Machine-learning estimates, not calculations

According to ML-estimated HSE06, a pair made of an O-site vacancy and an interstitial vanadium atom in monoclinic HfO2 [P21/c] (remark: shallow levels aren't counted) has a transition level above valence band (-2/-3) of 5.67 eV.